These calculated values have been blurred a little, so none is exact

approximate HSE06 gives a carbon–tin defect pair (C_O–Sn_Hf) in monoclinic hafnium oxide [P21/c, monoclinic] (remark: some electrons of C_O–Sn_Hf(-4) may be the host's own) a binding energy (positive if they attract) (C_O(-2) + Sn_Hf(-2) → C_O–Sn_Hf(-4)) of -1.15 eV.